# Surrogate-model predictions for real and hypothetical materials (not first-principles results)

MoNiB₂ (P2₁/m, #11)
functional: ML-r2SCAN, quasi-harmonic to first order
r²SCAN orientation-averaged coefficient of linear thermal expansion at room temperature: 7 ppm/K

Cs₄SrHg₃F₁₂ (Im3̄m, #229)
functional: ML-r²SCAN
estimated band gap: 2.2 eV